Machine-learning estimates, not calculations

SiC (F-43m), Nb migration by the interstitial mechanism, 3C, charge 0; ML-HSE06; migration barrier: 1.92 eV
CaF2 (Fm-3m), S_i migration, fluorite-type, net charge 0; ML-HSE06; migration barrier: 0.7 eV